At the ML-r2SCAN+rVV10 with HSE06 band edges level, the interface between Cd(0001) and SrO(001) shows an electron barrier height of 2.29 eV.

According to ML-r2SCAN+rVV10 with HSE06 band edges, the interface between Pd(001) and Ta2O5(111) has an electron barrier height of 1.59 eV.

At the ML-r2SCAN+rVV10 with HSE06 band edges level, the interface between Rh(001) and corundum-structured Ga2O3(11−20) shows an electron barrier height of 1.15 eV.

At the ML-r2SCAN+rVV10 with HSE06 band edges level, Re(0001) on V2O5(001) (shcherbinaite structure) shows an electron barrier height of 0.46 eV.

At the ML-r2SCAN+rVV10 with HSE06 band edges level, the interface between Zn(0001) and LiYF4(101) shows an electron barrier height of 3.87 eV.

At the ML-r2SCAN+rVV10 with HSE06 band edges level, the interface between CuAu(101) and Sr-terminated SrHfO3(101) shows an electron barrier height of 2.98 eV.

According to ML-r2SCAN+rVV10 with HSE06 band edges, the interface between Be(0001) and Ta2O5(111) has an electron barrier height of 0.90 eV.

At the ML-r2SCAN+rVV10 with HSE06 band edges level, the interface between Sn(100) and Ta2O5(100) shows an electron barrier height of 0.47 eV.

At the ML-r2SCAN+rVV10 with HSE06 band edges level, the interface between Ni(001) and BaO-terminated BaSnO3(001) shows an electron barrier height of -0.28 eV.

According to ML-r2SCAN+rVV10 with HSE06 band edges, the interface between Pt(001) and BeO(10−10) has an electron barrier height of 6.06 eV.

At the ML-r2SCAN+rVV10 with HSE06 band edges level, the interface between TiAl(101) and K-terminated KMgF3(001) shows an electron barrier height of 3.34 eV.

According to ML-r2SCAN+rVV10 with HSE06 band edges, Mo(110) on BaO-ended BaTiO3(001) (cubic perovskite structure) has an electron barrier height of 0.58 eV.

According to ML-r2SCAN+rVV10 with HSE06 band edges, Ta(110) on SnO2(110) (rutile structure) has an electron barrier height of -0.49 eV.

According to ML-r2SCAN+rVV10 with HSE06 band edges, In(101) on Si2N2O(110) (sinoite structure) has an electron barrier height of 4.10 eV.

According to ML-r2SCAN+rVV10 with HSE06 band edges, the interface between AgMg(110) and LiNbO3(11−20) has an electron barrier height of 0.55 eV.

According to ML-r2SCAN+rVV10 with HSE06 band edges, the interface between Fe(110) and ZnGa2O4(001) has an electron barrier height of 0.83 eV.

According to ML-r2SCAN+rVV10 with HSE06 band edges, the interface between Mo(110) and ZnF2(100) has an electron barrier height of 1.54 eV.

According to ML-r2SCAN+rVV10 with HSE06 band edges, the interface between Ru(0001) and YVO4(110) has an electron barrier height of 0.52 eV.

At the ML-r2SCAN+rVV10 with HSE06 band edges level, the interface between Rh(111) and PbWO4(101) shows an electron barrier height of 2.17 eV.

At the ML-r2SCAN+rVV10 with HSE06 band edges level, the interface between Tl(0001) and baddeleyite-structured HfO2(−111) shows an electron barrier height of 1.45 eV.

At the ML-r2SCAN+rVV10 with HSE06 band edges level, the interface between V(110) and Ca-terminated CaSnO3(010) shows an electron barrier height of -0.06 eV.

At the ML-r2SCAN+rVV10 with HSE06 band edges level, the interface between TiN(001) and LaInO3(100) shows an electron barrier height of 0.78 eV.

At the ML-r2SCAN+rVV10 with HSE06 band edges level, the interface between Ir(001) and CaMoO4(112) shows an electron barrier height of 1.19 eV.

At the ML-r2SCAN+rVV10 with HSE06 band edges level, the interface between Au(001) and quartz-structured GeO2(0001) shows an electron barrier height of 0.61 eV.

According to ML-r2SCAN+rVV10 with HSE06 band edges, the interface between Be(0001) and B2O3(01−11) has an electron barrier height of 3.90 eV.

At the ML-r2SCAN+rVV10 with HSE06 band edges level, the interface between Cr(110) and Ca-terminated CaSnO3(010) shows an electron barrier height of 0.13 eV.

According to ML-r2SCAN+rVV10 with HSE06 band edges, TiN(001) on BaWO4(101) (scheelite structure) has an electron barrier height of 1.13 eV.

At the ML-r2SCAN+rVV10 with HSE06 band edges level, the interface between Sn(100) and CaF2(110) shows an electron barrier height of 4.35 eV.

At the ML-r2SCAN+rVV10 with HSE06 band edges level, Sb(0001) on LiCl(110) (rock salt structure) shows an electron barrier height of 4.32 eV.

According to ML-r2SCAN+rVV10 with HSE06 band edges, the interface between Ba(110) and CaF2(110) has an electron barrier height of 1.69 eV.

At the ML-r2SCAN+rVV10 with HSE06 band edges level, Mo(110) on YTaO4(010) (M′-fergusonite structure) shows an electron barrier height of 1.11 eV.

According to ML-r2SCAN+rVV10 with HSE06 band edges, the interface between W(110) and CaWO4(001) has an electron barrier height of 1.36 eV.